MgYSrRaO$_6$ (space group F$\bar{4}$3m, cubic) by ML-DFT (r2SCAN) -> Drude plasma frequency 1.67 eV
Y2Sn4Ga5 (space group Fmmm) by ML-DFT (r2SCAN) -> Drude plasma frequency 4.77 eV
Rb2HgAsI6 (space group Fm-3m) by ML-r²SCAN+rVV10, from the Fermi surface -> average plasma frequency 2.81 eV
NiCaCo$_2$ (space group Pnma, orthorhombic) by ML-r²SCAN, from the Fermi surface -> average plasma frequency 2.94 eV
SnGa$_2$Au$_4$ (space group R$\bar{3}$m, rhombohedral) by ML-DFT (r2SCAN) -> Drude plasma frequency 7.16 eV
AlGaZn (space group Pmmn, orthorhombic) by ML-DFT (r2SCAN) -> Drude plasma frequency 9.44 eV
Au$_2$Mg$_{10}$Ca (space group Fmmm, orthorhombic) by ML-DFT (r2SCAN) -> Drude plasma frequency 5.26 eV
Ni$_2$Y$_2$Si (space group Immm, orthorhombic) by ML-DFT (r2SCAN) -> Drude plasma frequency 3.61 eV
In$_3$Zn$_3$V$_6$Ti$_8$ (space group Cm, monoclinic) by ML-DFT (r2SCAN) -> Drude plasma frequency 1.35 eV
Mg6Pd5Zn (space group P-4m2) by ML-DFT (r2SCAN) -> Drude plasma frequency 6.81 eV
NiCoAlLiB$_2$ (space group Cm, monoclinic) by ML-DFT (r2SCAN) -> Drude plasma frequency 3.33 eV
Ag$_2$Zr (space group I$\bar{4}$2m, tetragonal) by ML-DFT (r2SCAN) -> Drude plasma frequency 2.98 eV
ZnAu$_{14}$Cr (space group Amm2, orthorhombic) by ML-r²SCAN, from the Fermi surface -> average plasma frequency 5.77 eV
InNiCa$_6$ (space group P2$_1$/m, monoclinic) by ML-DFT (r2SCAN) -> Drude plasma frequency 2.17 eV
Ir$_2$MoGa$_3$ZnNb$_2$ (space group P$\bar{6}$2m, hexagonal) by ML-DFT (r2SCAN) -> Drude plasma frequency 2.74 eV
Ag$_3$VLa$_2$ (space group Pmm2, orthorhombic) by ML-DFT (r2SCAN) -> Drude plasma frequency 2.68 eV
LaP$_2$Al$_{10}$ (space group Cmcm, orthorhombic) by ML-DFT (r2SCAN) -> Drude plasma frequency 4.81 eV
MnSeS (space group Pmm2, orthorhombic) by ML-r²SCAN+rVV10 -> Drude plasma frequency 1.22 eV
AlMn$_4$Sb$_4$ (space group P2$_1$/m, monoclinic) by ML-DFT (r2SCAN) -> Drude plasma frequency 2.84 eV
Pt$_2$NiIn$_4$Ta (space group P4$_2$/mmc, tetragonal) by ML-DFT (r2SCAN) -> Drude plasma frequency 4.07 eV
Mg$_7$Cu$_2$Y$_2$La (space group R$\bar{3}$m, rhombohedral) by ML-DFT (r2SCAN) -> Drude plasma frequency 3.43 eV
Ho2Ga3Fe11SiGe5 (space group P-6m2) by ML-DFT (r2SCAN) -> Drude plasma frequency 1.87 eV
PdIr$_2$Y$_4$ (space group R$\bar{3}$m, rhombohedral) by ML-DFT (r2SCAN) -> Drude plasma frequency 4.04 eV
ZnBa$_2$Si$_2$ (space group C2/m, monoclinic) by ML-DFT (r2SCAN) -> Drude plasma frequency 1.52 eV